ML-r2SCAN+rVV10 with HSE06 band edges gives K2HgO2 (001) on a ZnTe (110) substrate, lattice match 2 an Ev(K2HgO2) - Ev(ZnTe) of 1.0 eV.